ML-r2SCAN predicts that tetragonal Zr₅Ir₄Si (space group #123) has an abs. cross section per particle volume (small sphere in water, 700–1350 nm) of 4.69 μm²/μm³. ML-r2SCAN gives tetragonal MgPd₅Ag₂ (space group #139) an abs. cross section per particle volume (small sphere in water, 700–1350 nm) of 4.75 μm²/μm³. ML-r2SCAN gives BaLaAu2 (space group P4/mmm) an abs. cross section per particle volume (small sphere in water, 700–1350 nm) of 8.8 μm²/μm³. ML-r2SCAN gives hexagonal Ni₆La₂P (space group #189) an abs. cross section per particle volume (small sphere in water, 700–1350 nm) of 4.29 μm²/μm³. ML-r2SCAN gives ZrTiTe2 (space group P-6m2) an abs. cross section per particle volume (small sphere in water, 700–1350 nm) of 5.53 μm²/μm³. ML-r2SCAN predicts that orthorhombic Pt₂AuAl (space group #59) has an abs. cross section per particle volume (small sphere in water, 700–1350 nm) of 4.75 μm²/μm³. ML-r2SCAN gives orthorhombic Ba₂Li₃MgAg₃SnGe₉ (space group #59) an abs. cross section per particle volume (small sphere in water, 700–1350 nm) of 5.14 μm²/μm³. ML-r2SCAN predicts that monoclinic Y₅Pt₄C₃S₆ (space group #3) has an abs. cross section per particle volume (small sphere in water, 700–1350 nm) of 5.98 μm²/μm³. ML-r2SCAN gives orthorhombic BaAu₄Sn₂ (space group #65) an abs. cross section per particle volume (small sphere in water, 700–1350 nm) of 6.70 μm²/μm³. ML-r2SCAN predicts that orthorhombic Y₁₂AlAg₂Pd₁₂Au (space group #31) has an abs. cross section per particle volume (small sphere in water, 700–1350 nm) of 6.36 μm²/μm³. ML-r2SCAN predicts that trigonal Al₂FeCuRu₂Pt₂ (space group #164) has an abs. cross section per particle volume (small sphere in water, 700–1350 nm) of 4.07 μm²/μm³. ML-r2SCAN gives Ta3Mn4TlSn6Ru5 (space group P4/mmm) an abs. cross section per particle volume (small sphere in water, 700–1350 nm) of 4.19 μm²/μm³.